- CaPd2P (space group Cmcm): ML-DFT (r2SCAN) shear modulus 39.4 GPa
- orthorhombic Sm2Cu3As3 (space group Pnma, orthorhombic): ML-DFT (r2SCAN) shear modulus 54 GPa
- monoclinic La4GeTaTe2 (space group P2/m, monoclinic): ML-DFT-PBEsol shear modulus 28.4 GPa
- tetragonal Sr4SiAs4 (space group P42/nmc, tetragonal): ML-r2SCAN+rVV10 shear modulus 28.8 GPa